Within ML-r2SCAN+rVV10, Re (0001)/TiO2-terminated SrTiO<sub>3</sub> (001) (cubic perovskite structure) (remark: this method failed a lab check) is found to have a work of adhesion (at most twice the metal's surface energy) of 1.79 J/m². Within ML-r2SCAN+rVV10, Os (0001)/GeO<sub>2</sub> (101) (rutile structure) (remark: this method failed a lab check) is found to have a work of adhesion (at most twice the metal's surface energy) of 2.04 J/m². Within ML-r2SCAN+rVV10, Ni (001)/PbWO<sub>4</sub> (001) (scheelite structure) (remark: this method failed a lab check) is found to have a work of adhesion (at most twice the metal's surface energy) of 1.25 J/m². Within ML-r2SCAN+rVV10, Pd (001)/WB (112) (α-MoB structure) (remark: this method failed a lab check) is found to have a work of adhesion (at most twice the metal's surface energy) of 4.23 J/m². Sb (0001)/CaTiO<sub>3</sub> (100) (orthorhombic perovskite structure) was studied in ML-r2SCAN+rVV10 (remark: this method failed a lab check), where its work of adhesion (at most twice the metal's surface energy) equals 0.331 J/m². Pt<sub>3</sub>Sn (111)/ZrO<sub>2</sub> (111) (baddeleyite structure) was studied in ML-r2SCAN+rVV10 (remark: this method failed a lab check), where its work of adhesion (at most twice the metal's surface energy) equals 0.94 J/m². Bi(0001) on Mo2C(110) (ζ-Fe2N structure) was studied in ML-r2SCAN+rVV10 (remark: this method failed a lab check), where its work of adhesion (at most twice the metal's surface energy) equals 0.63 J/m². Within ML-r2SCAN+rVV10, Nb(110) on TiAl-ended Ti3AlC(001) (antiperovskite structure) (remark: this method failed a lab check) is found to have a work of adhesion (at most twice the metal's surface energy) of 3.33 J/m². Within ML-r2SCAN+rVV10, Pt (001)/V-terminated VB<sub>2</sub> (0001) (aluminium diboride structure) (remark: this method failed a lab check) is found to have a work of adhesion (at most twice the metal's surface energy) of 4.94 J/m². Pt (001)/Ti-terminated TiB<sub>2</sub> (0001) (aluminium diboride structure) was studied in ML-r2SCAN+rVV10 (remark: this method failed a lab check), where its work of adhesion (at most twice the metal's surface energy) equals 4.87 J/m². K(110) on TiO2(110) (rutile structure) was studied in ML-r2SCAN+rVV10 (remark: this method failed a lab check), where its work of adhesion (at most twice the metal's surface energy) equals 0.313 J/m². Li (110)/CoSi (110) (FeSi structure) was studied in ML-r2SCAN+rVV10 (remark: this method failed a lab check), where its work of adhesion (at most twice the metal's surface energy) equals 1.08 J/m². Cr (110)/Sr-terminated SrZrO<sub>3</sub> (010) (orthorhombic perovskite structure) was studied in ML-r2SCAN+rVV10 (remark: this method failed a lab check), where its work of adhesion (at most twice the metal's surface energy) equals 1.15 J/m². CuAu (101)/Sr<sub>2</sub>TiO<sub>4</sub> (001) (K2NiF4 structure) was studied in ML-r2SCAN+rVV10 (remark: this method failed a lab check), where its work of adhesion (at most twice the metal's surface energy) equals 0.92 J/m². Within ML-r2SCAN+rVV10, Sn (100)/Sr<sub>2</sub>TiO<sub>4</sub> (001) (K2NiF4 structure) (remark: this method failed a lab check) is found to have a work of adhesion (at most twice the metal's surface energy) of 0.75 J/m². Within ML-r2SCAN+rVV10, AgMg(110) on SrO-ended SrTiO3(001) (cubic perovskite structure) (remark: this method failed a lab check) is found to have a work of adhesion (at most twice the metal's surface energy) of 0.88 J/m².